Neural-network predictions.

| formula | theory | remark | ideal work of separation [J m⁻²] |
|---|---|---|---|
| R-3m KBiS2(10-14) on P42/mnm SnO2(100) | ML-r²SCAN+rVV10 | this method failed a lab check | 0.6 |